Surrogate-model predictions

Compound	Symmetry	Case	Method	Remark	Result
corundum (aluminum(III) oxide)	-	Ti-Ni pair (Ti_{Al}–Ni_{i})	ML-estimated HSE06	shallow levels aren't counted	transition level above valence band (+1/0) 4.32 eV
wurtzite AlN	P63mc	As on N's site next to interstitial N	estimated HSE06	shallow levels aren't counted	transition level above valence band (+2/+1) 1.62 eV
baddeleyite (zirconium(IV) oxide)	-	P-F pair (P_{Zr}–F_{i})	ML-estimated HSE06	shallow levels aren't counted	transition level above valence band (0/-2) 4.34 eV
hafnium(IV) oxide (HfO2)	Pca2_1	Ag-Sn pair (Ag_{Hf}–Sn_{Hf})	ML-predicted HSE06	shallow levels aren't counted	transition level above valence band (+2/+1) 0.25 eV
β-Si3N4	P63/m	Na on Si's site next to Se on N's site	ML-estimated HSE06	shallow levels aren't counted	transition level above valence band (+2/+1) 0.03 eV
hafnium zirconate (HfZrO4)	Pc	B-O pair (B_{Hf}–O_{i}), an ordered alloy	ML-HSE06	shallow levels aren't counted	transition level above valence band (0/-1) 1.54 eV
c-boron nitride	-	Ba-B pair (Ba_{B}–B_{i})	surrogate HSE06	shallow levels aren't counted	transition level above valence band (+2/+1) 0.71 eV
bixbyite diindium trioxide	Ia-3	La-Zn pair (La_{In}–Zn_{In})	ML-HSE06	shallow levels aren't counted	transition level above valence band (0/-1) 1.05 eV
zinc monoxide (ZnO)	-	vacancy-F pair (V_{O}–F_{i})	estimated HSE06	shallow levels aren't counted	transition level above valence band (+1/-1) 2.29 eV
elemental silicon (Si)	-	Ag-S pair (Ag_{Si}–S_{Si})	estimated HSE06	shallow levels aren't counted	transition level above valence band (+1/0) 0.41 eV
beta-gallium sesquioxide	-	vacancy-O pair (V_{Ga}–O_{i})	ML-estimated HSE06	shallow levels aren't counted	transition level above valence band (0/-1) 1.78 eV
zinc-blende GaSb	F-43m	Ca on Ga's site next to Zn on Ga's site	ML-estimated HSE06	shallow levels aren't counted	transition level above valence band (-1/-2) 0.21 eV
4H-carborundum	-	Ge-H pair (Ge_{Si}–H_{i})	ML-estimated HSE06	shallow levels aren't counted	transition level above valence band (+1/-1) 1.85 eV
low quartz (silicon(IV) oxide)	-	Al-Ba pair (Al_{Si}–Ba_{Si})	estimated HSE06	shallow levels aren't counted	transition level above valence band (+2/+1) 0.22 eV
2H-moly disulfide	P6_3/mmc	K-Cl pair (K_{Mo}–Cl_{i})	ML-predicted HSE06	shallow levels aren't counted	transition level above valence band (+1/0) 0 eV
HfSiO4	I41/amd	As on Si's site next to Ga on Si's site	estimated HSE06	shallow levels aren't counted	transition level above valence band (0/-2) 4.9 eV
cuprite (red copper oxide)	-	Cl-Cl pair (Cl_{O}–Cl_{O})	ML-estimated HSE06	shallow levels aren't counted	transition level above valence band (+2/0) 0.86 eV
magnesium monoxide (MgO)	-	H-Mg pair (H_{i}–Mg_{i})	estimated HSE06	shallow levels aren't counted	transition level above valence band (+3/+1) 3.37 eV
carbon (C)	Fd-3m	Be-K pair (Be_{C}–K_{i})	ML-estimated HSE06	shallow levels aren't counted	transition level above valence band (0/-1) 1.62 eV
alpha-quartz GeO2	P3121	N on O's site next to Sn on Ge's site	ML-HSE06	shallow levels aren't counted	transition level above valence band (+3/+2) 0.45 eV
α-SnO	P4/nmm	Be on Sn's site next to Mn on Sn's site	estimated HSE06	shallow levels aren't counted	transition level above valence band (0/-1) 0.37 eV
indium monophosphide (InP)	-	Ga-C pair (Ga_{P}–C_{i})	ML-estimated HSE06	shallow levels aren't counted	transition level above valence band (0/-1) 1.26 eV
gallium monoarsenide (GaAs)	-	La-Re pair (La_{Ga}–Re_{Ga})	surrogate HSE06	shallow levels aren't counted	transition level above valence band (+2/+1) 0.26 eV
cubic scandium sesquioxide	-	P-C pair (P_{O}–C_{i})	surrogate HSE06	shallow levels aren't counted	transition level above valence band (+7/+3) 1.29 eV
sinoite (disilicon dinitride oxide)	-	Ta-Fe pair (Ta_{Si}–Fe_{i})	estimated HSE06	shallow levels aren't counted	transition level above valence band (+2/+1) 2.07 eV
ZrSiO4	I41/amd	interstitial F next to interstitial F	ML-HSE06	shallow levels aren't counted	transition level above valence band (0/-2) 2.41 eV
indium gallium zinc oxide (InGaZnO4)	P2/m	Al-S pair (Al_{Ga}–S_{O}), an ordered alloy	ML-HSE06	shallow levels aren't counted	transition level above valence band (+4/+2) 0.61 eV
rutile (titanium(IV) oxide)	-	Al-Lu pair (Al_{Ti}–Lu_{Ti})	surrogate HSE06	shallow levels aren't counted	transition level above valence band (0/-2) 0.69 eV
zinc blende SiGe	-	Sb-Cu pair (Sb_{Si}–Cu_{i}), an ordered alloy	ML-estimated HSE06	shallow levels aren't counted	transition level above valence band (+2/0) 0.62 eV
rhombohedral lanthanum aluminium oxide	-	Si-Ta pair (Si_{La}–Ta_{Al})	ML-HSE06	shallow levels aren't counted	transition level above valence band (0/-1) 4.8 eV
hexagonal La2O3	P-3m1	Si on La's site next to interstitial Cu	ML-predicted HSE06	shallow levels aren't counted	transition level above valence band (+3/+2) 1.91 eV
cubic yttrium sesquioxide	Ia-3	vacancy-Na pair (V_{Y}–Na_{i})	ML-estimated HSE06	shallow levels aren't counted	transition level above valence band (+2/+1) 0.55 eV